Properties predicted by machine learning for known or invented materials (not first-principles results)

Si62C24H14 glass (mass density 2.087 g cm⁻³) / ML-r2SCAN+rVV10 (remark: a learned potential made the glass) / energy of formation ΔE<sub>f</sub> 0.26 eV per atom
melt-quenched amorphous La<sub>0.55</sub>Ti<sub>0.45</sub>O<sub>x</sub> / ML-r2SCAN+rVV10 (remark: a learned potential made the glass) / energy of formation ΔE<sub>f</sub> -3.63 eV per atom
melt-quenched amorphous LaLuAlO<sub>x</sub> (La:Lu:Al = 59:32:9) / ML-r2SCAN+rVV10 (remark: a learned potential made the glass) / energy of formation ΔE<sub>f</sub> -3.67 eV per atom
melt-quenched amorphous Zn<sub>0.42</sub>Sn<sub>0.33</sub>Hf<sub>0.2</sub>In<sub>0.05</sub>O<sub>x</sub> / ML-r2SCAN+rVV10 (remark: a learned potential made the glass) / energy of formation ΔE<sub>f</sub> -2.15 eV per atom
melt-quenched amorphous Te<sub>0.6</sub>Sb<sub>0.36</sub>Ge<sub>0.04</sub> / ML-r2SCAN+rVV10 (remark: a learned potential made the glass) / energy of formation ΔE<sub>f</sub> 0.02 eV per atom
melt-quenched amorphous hafnium lanthanum yttrium oxynitride (Hf<sub>0.59</sub>La<sub>0.28</sub>Y<sub>0.13</sub>O<sub>0.879</sub>N<sub>0.611</sub>) / ML-r2SCAN+rVV10 (remark: a learned potential made the glass) / energy of formation ΔE<sub>f</sub> -2.88 eV per atom
amorphous In30Bi11As4Se55 / ML-r2SCAN+rVV10 (remark: a learned potential made the glass) / energy of formation ΔE<sub>f</sub> -0.47 eV per atom
melt-quenched amorphous Zr<sub>0.54</sub>Mg<sub>0.36</sub>Si<sub>0.1</sub>O<sub>x</sub> / ML-r2SCAN+rVV10 (remark: a learned potential made the glass) / energy of formation ΔE<sub>f</sub> -3.39 eV per atom
melt-quenched amorphous La<sub>0.59</sub>Ta<sub>0.32</sub>Zr<sub>0.09</sub>O<sub>x</sub> / ML-r2SCAN+rVV10 (remark: a learned potential made the glass) / energy of formation ΔE<sub>f</sub> -3.57 eV per atom
melt-quenched amorphous P<sub>0.55</sub>Ti<sub>0.25</sub>Al<sub>0.2</sub>O<sub>x</sub> / ML-r2SCAN+rVV10 (remark: a learned potential made the glass) / energy of formation ΔE<sub>f</sub> -2.78 eV per atom
melt-quenched amorphous bismuth aluminum oxynitride (Bi<sub>0.53</sub>Al<sub>0.47</sub>O<sub>0.689</sub>N<sub>0.541</sub>) / ML-r2SCAN+rVV10 (remark: a learned potential made the glass) / energy of formation ΔE<sub>f</sub> -1.55 eV per atom
melt-quenched amorphous TeHfTiO<sub>x</sub> (Te:Hf:Ti = 62:34:4) / ML-r2SCAN+rVV10 (remark: a learned potential made the glass) / energy of formation ΔE<sub>f</sub> -2.05 eV per atom
melt-quenched amorphous Sb<sub>0.54</sub>Ge<sub>0.24</sub>Se<sub>0.22</sub> / ML-r2SCAN+rVV10 (remark: a learned potential made the glass) / energy of formation ΔE<sub>f</sub> 0.04 eV per atom
melt-quenched amorphous Hf<sub>0.56</sub>Al<sub>0.34</sub>Ti<sub>0.1</sub>O<sub>x</sub> / ML-r2SCAN+rVV10 (remark: a learned potential made the glass) / energy of formation ΔE<sub>f</sub> -3.54 eV per atom
a-Ni<sub>0.71</sub>Hf<sub>0.29</sub> (mass density 2.604 g cm⁻³) / ML-r2SCAN+rVV10 (remark: a learned potential made the glass) / energy of formation ΔE<sub>f</sub> -0.24 eV per atom
amorphous Ta78Al22 oxide / ML-r2SCAN+rVV10 (remark: a learned potential made the glass) / energy of formation ΔE<sub>f</sub> -3.06 eV per atom
a-Zr<sub>0.69</sub>Ge<sub>0.27</sub>W<sub>0.04</sub> / ML-r²SCAN (remark: a learned potential made the glass) / energy of formation ΔE<sub>f</sub> -0.41 eV per atom
amorphous Al75Si19Y6 oxynitride with 14% N / ML-r2SCAN+rVV10 (remark: a learned potential made the glass) / energy of formation ΔE<sub>f</sub> -2.91 eV per atom
melt-quenched amorphous Nb<sub>0.64</sub>Si<sub>0.32</sub>Se<sub>0.04</sub> / ML-r2SCAN+rVV10 (remark: a learned potential made the glass) / energy of formation ΔE<sub>f</sub> -0.41 eV per atom
melt-quenched amorphous Si<sub>0.63</sub>Ta<sub>0.37</sub> / ML-r²SCAN (remark: a learned potential made the glass) / energy of formation ΔE<sub>f</sub> -0.10 eV per atom
melt-quenched amorphous Fe<sub>0.48</sub>B<sub>0.31</sub>Si<sub>0.21</sub> / ML-r²SCAN (remark: a learned potential made the glass) / energy of formation ΔE<sub>f</sub> -0.01 eV per atom
amorphous Co56Fe11Si20B13 / ML-r²SCAN (remark: a learned potential made the glass) / energy of formation ΔE<sub>f</sub> -0.11 eV per atom
amorphous As57Ge8Te35 / ML-r2SCAN+rVV10 (remark: a learned potential made the glass) / energy of formation ΔE<sub>f</sub> 0.11 eV per atom
melt-quenched amorphous Ta<sub>0.66</sub>Y<sub>0.27</sub>Ti<sub>0.07</sub>O<sub>x</sub> / ML-r2SCAN+rVV10 (remark: a learned potential made the glass) / energy of formation ΔE<sub>f</sub> -3.28 eV per atom